ML estimates for real and hypothetical materials (not first-principles results)

We ran ML-HSE06 hybrid DFT on a (0 2 1)-oriented surface of monoclinic RbNdP4O12 (rubidium neodymium tetraphosphate) (space group No. 14) (from the bulk band edges) (remark: 4f levels left out) and found that its IP is 8.90 eV.
When the (010) surface of Cu2SiTe3 (space group Cc) (from the bulk band edges) is calculated with ML-HSE06 hybrid DFT, the IP is 4.94 eV.
We ran ML-r2SCAN meta-GGA on triclinic Rh3Nd7K9CO19(0 1 0) (space group No. 2) (from the bulk band edges) (remark: 4f levels left out) and found that its IP is 2.28 eV.
When orthorhombic ThNa2Br6(1 0 1) (space group No. 58) (from the bulk band edges) is calculated with ML-HSE06 hybrid DFT, the IP is 8.09 eV.